Task: estimate the ML-DFT (r2SCAN) result for La2Ta3Ga3PdAu10 (Imm2, #44).
Answer: C13 99 GPa

Q: What does ML-DFT (r2SCAN) give for RhNb2In6 (P-62m)?
A: The C13 is 71 GPa.

Task: estimate the ML-r²SCAN+rVV10 result for Ca3GeP (P2_1/m, #11).
Answer: C13 25 GPa

Q: What does ML-DFT (r2SCAN) give for BaAgAu10 (Pmmm, #47)?
A: The C13 is 89 GPa.

Q: What does ML-DFT (r2SCAN) give for Sc4AgTl3 (Pmm2, #25)?
A: The C13 is 49 GPa.

Task: estimate the ML-DFT (r2SCAN) result for La11Al8Pd7 (P1).
Answer: C13 49 GPa

Task: estimate the ML-DFT (r2SCAN) result for LaCu2Au (Cmcm, #63).
Answer: C13 74 GPa

Task: estimate the ML-DFT (r2SCAN) result for BaPtGa2 (Cmcm, #63).
Answer: C13 48 GPa

Task: estimate the ML-DFT (r2SCAN) result for Ca9Ge3As2 (P-3m1, #164).
Answer: C13 19 GPa

Q: What does ML-DFT (r2SCAN) give for TmYCu2Ge2 (P-3m1, #164)?
A: The C13 is 63 GPa.

Q: What does ML-DFT (r2SCAN) give for Sc2In3W18SO24 (P4, #75)?
A: The C13 is 105 GPa.

Task: estimate the ML-r²SCAN+rVV10 result for AuSiSb2 (Pmm2, #25).
Answer: C13 50 GPa

Q: What does ML-r²SCAN+U give for LaNiF5 (C2/c, #15)?
A: The C13 is 68 GPa.

Q: What does ML-DFT (r2SCAN) give for Sr2Nb3Al15Cu4 (C2/m)?
A: The C13 is 49 GPa.

Q: What does ML-DFT (r2SCAN) give for Zr5MgCu4 (P4/mmm, #123)?
A: The C13 is 88 GPa.

Q: What does ML-r²SCAN+rVV10 give for Er6BBi2 (P-62m)?
A: The C13 is 42 GPa.

Q: What does ML-DFT (r2SCAN) give for Y2Ni2Ti2OsN (P4/m, #83)?
A: The C13 is 99 GPa.

Q: What does ML-DFT (r2SCAN) give for Zr3Co2RuIn3 (P3m1, #156)?
A: The C13 is 83 GPa.

Q: What does ML-DFT (r2SCAN) give for Ge3Po2O(PO4)6 (P-31c, #163)?
A: The C13 is 42 GPa.

Q: What does ML-DFT (r2SCAN) give for Ca2YVO6 (C2/m, #12)?
A: The C13 is 113 GPa.

Task: estimate the ML-DFT (r2SCAN) result for Rh4SnSb (P2_1/m, #11).
Answer: C13 148 GPa

Task: estimate the ML-DFT (r2SCAN) result for WNiIr (P2_1/m, #11).
Answer: C13 205 GPa

Q: What does ML-r²SCAN+rVV10 and r²SCAN give for Hg2Zn3Te5 (P-1, #2)?
A: The C13 is 28 GPa.

Q: What does ML-DFT (r2SCAN) give for Mn3Ni3Si2 (R3m)?
A: The C13 is 82 GPa.